ML-r2SCAN gives ScRu4B4 [I41/acd, #142] a predicted band gap of 0.00 eV.